Surrogate-model predictions

With surrogate HSE06 hybrid DFT, we obtain for Si on O's site next to W on Hf's site in monoclinic HfO2 (P21/c) (remark: shallow levels aren't counted) a (+4/+2) level relative to the valence band maximum of 2.27 eV.